| Crystal | Symmetry | Method | Result |
|---|---|---|---|
| Hf$_{2}$AuZn$_{6}$ | #164 | ML-r2SCAN meta-GGA | plasma frequency 4.22 eV |
| Rh4SnSb12 | Im-3 | ML-r2SCAN meta-GGA | plasma frequency 2.47 eV |
| YAg$_{6}$Sn$_{6}$ | #71 | ML-r2SCAN meta-GGA | plasma frequency 4.49 eV |
| Ca$_{2}$Pd$_{5}$Cu$_{5}$ | #47 | ML-r2SCAN meta-GGA | plasma frequency 4.67 eV |
| Ca$_{2}$Cu$_{4}$GeP$_{3}$ | #115 | ML-r2SCAN meta-GGA | plasma frequency 4.13 eV |
| ZrCu$_{4}$Al$_{2}$ | #11 | ML-r2SCAN meta-GGA | plasma frequency 3.68 eV |
| Zn$_{2}$SnTe$_{4}$ | #111 | ML-r2SCAN+rVV10 | plasma frequency 0.76 eV |
| cubic Sc6IrBi | Pm-3, cubic | ML-r2SCAN meta-GGA | plasma frequency 1.85 eV |
| Mg$_{13}$In$_{2}$Cu$_{3}$Ag$_{2}$Rh$_{4}$ | #1 | ML-r2SCAN meta-GGA | plasma frequency 4.49 eV |
| Tm2Ni3B6 | Cmmm | ML-r2SCAN meta-GGA | plasma frequency 3.41 eV |
| Sr$_{7}$CaCo$_{2}$Fe$_{6}$O$_{24}$ | #38 | ML-r2SCAN+U | plasma frequency 2.48 eV |
| HfAg2Zn10 | Fmmm | ML-r2SCAN meta-GGA | plasma frequency 5.05 eV |
| Hf$_{2}$O | #58 | ML-r2SCAN meta-GGA | plasma energy in r2SCAN 3.27 eV |
| Pd$_{6}$Ni$_{5}$Si | #65 | ML-r2SCAN meta-GGA | plasma frequency 4.60 eV |
| V3Cr2Mg | P4/mmm | ML-r2SCAN meta-GGA | plasma frequency 2.89 eV |
| Mg$_{12}$AuIn$_{3}$ | #123 | ML-r2SCAN meta-GGA | plasma frequency 6.67 eV |
| Ca$_{2}$AsSr$_{2}$ | #12 | ML-r2SCAN meta-GGA | plasma frequency 1.64 eV |
| Ca$_{2}$PtAl | #187 | ML-r2SCAN meta-GGA | plasma frequency 4.63 eV |
| Sr$_{10}$CaLaZn$_{10}$Co$_{5}$ | #46 | ML-r2SCAN meta-GGA | plasma frequency 1.79 eV |
| CrPd$_{5}$Se | #123 | ML-r2SCAN, from the Fermi surface | mean plasma frequency 3.17 eV |
| La$_{2}$VNi$_{3}$Si$_{4}$ | #140 | ML-r2SCAN meta-GGA | plasma frequency 2.29 eV |
| La$_{2}$Ru$_{2}$Bi | #191 | ML-r2SCAN meta-GGA | plasma frequency 3.37 eV |
| Y$_{5}$FeSi$_{2}$Rh | #2 | ML-r2SCAN meta-GGA | plasma frequency 1.47 eV |
| Mg5Ge4Al | P4/mmm | ML-r2SCAN meta-GGA | plasma frequency 8.66 eV |
| LaNb5Mo6 | Ibam | ML-r2SCAN meta-GGA | plasma frequency 4.37 eV |
| Sc$_{8}$Hf$_{3}$N$_{2}$ | #35 | ML-r2SCAN meta-GGA | plasma frequency 1.59 eV |
| Sc$_{3}$Ag$_{2}$Au | #123 | ML-r2SCAN meta-GGA | plasma frequency 5.12 eV |
| InBa$_{2}$Bi | #63 | ML-r2SCAN meta-GGA | plasma frequency 1.15 eV |
| La$_{8}$Y$_{2}$Ti$_{3}$In$_{5}$Co$_{6}$ | #51 | ML-r2SCAN meta-GGA | plasma frequency 1.87 eV |
| Ag$_{2}$Au$_{2}$In | #12 | ML-r2SCAN meta-GGA | plasma frequency 7.83 eV |
| Zn$_{2}$InGa$_{5}$ | #71 | ML-r2SCAN meta-GGA | plasma frequency 7.93 eV |
| monoclinic SrCaMgSn4Ir | P2, no. 3 | ML-r2SCAN meta-GGA | plasma frequency 3.10 eV |